Machine-learning estimates, not calculations

surrogate HSE06 gives interstitial In [+1] in fluorite CaF2 a rate-limiting migration barrier of 1.19 eV.

surrogate r2SCAN predicts that interstitial Ni diffusion in SiC (P63mc) (4H, charge +1) has a kinetic barrier to long-range diffusion of 1.73 eV.

ML-HSE06 gives the Sc-on-Ge substitution next to B on the Ge sublattice in SiGe, ordered as zinc blende (the real alloy is random) an equilibrium binding energy at the conduction band's bottom of -0.15 eV.

surrogate HSE06 gives N on the Si site next to Pd at a Si site in silicon a binding energy of the pair in charge state -1 of 1.78 eV.